Approximate values: calculated results with some random noise added.

When the AlAs/GaAs$_{0.3125}$P$_{0.6875}$ interface, coherently strained to (001)-oriented GaAs$_{0.75}$P$_{0.25}$ is treated with approximate HSE06 with spin–orbit coupling, the VBO (AlAs relative to GaAs$_{0.3125}$P$_{0.6875}$) is about -0.3 eV.
Our approximate HSE06 estimate of the E$_{bind}$ (> 0 is attractive) for E$_F$ = E$_v$ + E$_g$/2 for C on P's site next to P on In's site in zinc-blende InP (F-43m) is 1.0 eV.
The short answer is that the approximate r2SCAN segregation energy normalised per defect for the Cu Σ17(223) GB with S substituted for Cu at the loose site is -0.07 eV.
The ε(0/-1) − E$_v$ obtained with approximate HSE06 for substitutional germanium neighboring substitutional indium (Ge$_{Si}$–In$_{Si}$) in c-Si (remark: Ge_Si–In_Si(0) may not be converged) is 0.5 eV.
What does approximate r2SCAN+rVV10 with HSE06 band edges give for the VBO (PbFI relative to GaSe) of a GaSe/PbFI heterobilayer (remark: this method failed a lab check: barrier for holes)? -0.43 eV.
